According to ML-r2SCAN with HSE06 band edges, an oxygen-site vacancy in BaTiSiO5 in C2/c (in the growth that favours it most) (remark: further charges may be stable) has a formation energy with Fermi level in mid gap of -2.29 eV.
According to ML-r2SCAN+rVV10, amorphous gallium germanium phosphorus oxide (Ge/(Ga+Ge+P) = 0.32, P/(Ga+Ge+P) = 0.19) (remark: a learned potential made the glass) has a density of 4.03 g/cm³.
According to ML-r2SCAN+rVV10, Fm-3m KCl(100) on P42/mnm GeO2(100), fit 3 (remark: this method failed a lab check) has a work of separation of 0.24 J/m².
According to ML-r2SCAN+rVV10, a-PAlON (30.2 at.% P, 1.9 at.% Al, 46.8 at.% O and 21 at.% N) (remark: a learned potential made the glass) has a formation energy of -1.87 eV/atom.
At the ML-r2SCAN+rVV10 level, Pm-3m PrCd(110) on Pm-3m FeNi3(111) (remark: this method failed a lab check) shows a work of separation of 2.97 J/m².
At the ML model of a dielectric-dependent hybrid + spin-orbit coupling level, La0.5Y0.5ScO3/LaAlO3 on CaTiO3(001) (remark: this method failed a lab check) shows an electron barrier from the first layer into the second of -0.88 eV.
At the ML-DFT-r2SCAN level, MgTi4Se8 in C2/m shows a plasma frequency of 2.04 eV.
According to ML-DFT-r2SCAN, K3NaU2Te2Au4S6 in C2/c has a hole mass of 3.7 m_e.